Machine-learning estimates, not calculations

At the ML-r2SCAN+rVV10 level, the CuZn(110)/tungsten carbide-type TaN(10−10) interface (remark: this method has passed no lab check, and failed one on pairs that react) shows a separation work of 1.8 J/m².

At the ML-r2SCAN+rVV10 level, an orthorhombic AlO₂H(100)/trigonal BaMg₂Bi₂(0001) junction shows an ideal work of separation (W_sep) of 0.8 J/m².

At the ML-r2SCAN+rVV10 level, a hexagonal ZnS(10-10)/trigonal SrZn₂As₂(0001) junction shows an ideal work of separation (W_sep) of 0.6 J/m².

At the ML-r2SCAN+rVV10 level, Fm-3m PrH2(111) on I41md NbP(001) shows an ideal work of separation (W_sep) of 2.6 J/m².

According to ML-r2SCAN+rVV10, a hexagonal AlB₂(0001)/hexagonal NiSb(10-10) junction has an ideal work of separation (W_sep) of 1.2 J/m².

At the ML-r2SCAN+rVV10 level, the Al(001)/YB₂(10−11) interface (remark: this method has passed no lab check, and failed one on pairs that react) shows a separation work of 2.6 J/m².

According to ML-r2SCAN+rVV10, a hexagonal Ta₃AlC₂(0001)/monoclinic YTaO₄(010) junction (remark: this method failed a lab check: work of separation) has an ideal work of separation (W_sep) of 1.7 J/m².

According to ML-r2SCAN+rVV10, a rhombohedral RbNdO₂(0001)/orthorhombic Ag₃PS₄(010) junction has an ideal work of separation (W_sep) of 0.5 J/m².

At the ML-r2SCAN+rVV10 level, P63/mmc ZrNi3(10-10) on Pm-3m LaPd3(100) shows an ideal work of separation (W_sep) of 3.8 J/m².

According to ML-r2SCAN+rVV10, the Pt(111)/Ti-ended Ti₅Si₃(10−11) interface (remark: this method has passed no lab check, and failed one on pairs that react) has a separation work of 5.4 J/m².

At the ML-r2SCAN+rVV10 level, a B2 HoMg(110)/hexagonal Nb₂GaC(0001) junction shows an ideal work of separation (W_sep) of 3.2 J/m².

At the ML-r2SCAN+rVV10 level, a chalcopyrite MgGeAs₂(001)/orthorhombic YCuS₂(100) junction shows an ideal work of separation (W_sep) of 1 J/m².

At the ML-r2SCAN+rVV10 level, a cubic ZnS(110)/rhombohedral BaSnF₆(11-20) junction shows an ideal work of separation (W_sep) of 0.3 J/m².

According to ML-r2SCAN+rVV10, a L10 MnPt(110)/NaCl-type HoS(100) junction has an ideal work of separation (W_sep) of 2 J/m².

According to ML-r2SCAN+rVV10, a trigonal Ag₂F(10-10)/rhombohedral CsICl₂(11-20) junction (remark: this method failed a lab check: work of separation) has an ideal work of separation (W_sep) of 0.4 J/m².

At the ML-r2SCAN+rVV10 level, an antifluorite Ir₂P(110)/cubic Co₂MnSi(110) junction shows an ideal work of separation (W_sep) of 4.7 J/m².

At the ML-r2SCAN+rVV10 level, a cuprite Cu₂O(111)/orthorhombic AlGaN₂(010) [wurtzite (10-10)] junction shows an ideal work of separation (W_sep) of 2.3 J/m².

According to ML-r2SCAN+rVV10, an orthorhombic Ti₃B₄(001)/trigonal IrGe₄(10-11) junction has an ideal work of separation (W_sep) of 3 J/m².

According to ML-r2SCAN+rVV10, an α-Al(110)/orthorhombic Ba₂ZnBi₂(010) junction (remark: this method failed a lab check: work of separation) has an ideal work of separation (W_sep) of 0.8 J/m².

At the ML-r2SCAN+rVV10 level, Pm-3m SrTl(110) on P-3m1 Ni2In3(10-10) shows an ideal work of separation (W_sep) of 1.7 J/m².

At the ML-r2SCAN+rVV10 level, a hexagonal Zr₅Al₃C(0001)/rhombohedral KErS₂(0001) junction (remark: this method failed a lab check: work of separation) shows an ideal work of separation (W_sep) of 1.1 J/m².

According to ML-r2SCAN+rVV10, Fm-3m TbAs(100) on I-42d CdGeAs2(100) (remark: this method failed a lab check: work of separation) has an ideal work of separation (W_sep) of 0.9 J/m².

According to ML-r2SCAN+rVV10, an orthorhombic YSi(001)/cubic LuS(100) junction has an ideal work of separation (W_sep) of 1.2 J/m².

According to ML-r2SCAN+rVV10, a WC-type ZrTe(10-11)/orthorhombic PtGe(101) junction has an ideal work of separation (W_sep) of 2.6 J/m².

According to ML-r2SCAN+rVV10, a cubic MgAu(110)/cubic CaF₂(111) junction (remark: this method failed a lab check: work of separation) has an ideal work of separation (W_sep) of 0.7 J/m².

According to ML-r2SCAN+rVV10, a trigonal Ti₆O(10-10)/cubic Yb(100) junction has an ideal work of separation (W_sep) of 2.1 J/m².

At the ML-r2SCAN+rVV10 level, a tetragonal W₂B(001)/mullite-type Bi₂Al₄O₉(100) junction (remark: this method failed a lab check: work of separation) shows an ideal work of separation (W_sep) of 0.8 J/m².

At the ML-r2SCAN+rVV10 level, a rhombohedral Pt₃Te₄(0001)/monoclinic TiS₃(001) junction (remark: this method failed a lab check: work of separation) shows an ideal work of separation (W_sep) of 0.4 J/m².

At the ML-r2SCAN+rVV10 level, I4/mmm ZrH2(112) on R-3m PdCoO2(01-12) shows an ideal work of separation (W_sep) of 2.7 J/m².

According to ML-r2SCAN+rVV10, a cubic Pd₃Sn(111)/cubic V₃Ge(100) junction has an ideal work of separation (W_sep) of 3.3 J/m².

According to ML-r2SCAN+rVV10, Pm-3m LiTl(110) on Pm-3m Pd3Sn(111) has an ideal work of separation (W_sep) of 2 J/m².

According to ML-r2SCAN+rVV10, an orthorhombic V₃B₄(110)/hexagonal AlB₂(10-12) junction has an ideal work of separation (W_sep) of 3.9 J/m².